# Surrogate-model predictions for real and hypothetical materials

Zr6PtTi5 (space group Cmmm) was studied in ML-r2SCAN, where its plasma frequency ω<sub>p</sub> equals 2.47 eV.